Estimates, from a fitted model

# ML-estimated fundamental band gap [eV]; ML-estimated Debye temperature [K]; ML-estimated modulus of compression [GPa]
InAlTe2.97Rh0.03: 1.3, 175, 25.7
K2SiAs2Te9: 1.0, 143, 17.0
Sb8O7S5: 2.3, 242, 28.3
W0.83Nb0.17O3 [P6/mmm]: 2.9, 383, 105
In2Fe0.8Ni0.2Se4: 1.1, 196, 38.4
YVS2O8: 2.8, 418, 51
RbAsSe2O7: 4.5, 280, 31.4
Tm8Bi2S15: 1.6, 258, 70